Machine-learning estimates, not calculations

Q: What does surrogate HSE06 hybrid DFT give for Be at a substitutional site next to Cl at a substitutional site in diamond cubic silicon (space group Fd-3m, No. 227)?
A: The E_b (positive means attraction) for Be_Si²⁻ + Cl_Si³⁺ -> (Be_Si-Cl_Si)¹⁺ is 3.06 eV.

Q: What does ML-HSE06 hybrid DFT give for a substitutional Sc impurity at the Si site next to a Na interstitial in low quartz (silica)?
A: The E_b (positive means attraction) for Sc_Si⁰ + Naᵢ¹⁺ -> (Sc_Si-Naᵢ)¹⁺ is 0.59 eV.

Q: What does ML-predicted HSE06 hybrid DFT give for W on Al's site next to Zr on Al's site in wurtzite AlN (space group P63mc)?
A: The E_b (positive means attraction) for W_Al¹⁻ + Zr_Al¹⁻ -> (W_Al-Zr_Al)²⁻ is 1.31 eV.

Task: estimate the ML-predicted HSE06 hybrid DFT result for a substitutional Ca impurity at the Sn site next to a substitutional Nb impurity at the Sn site in cassiterite (tin dioxide).
Answer: E_b (positive means attraction) for Ca_Sn²⁻ + Nb_Sn¹⁺ -> (Ca_Sn-Nb_Sn)¹⁻ 1.37 eV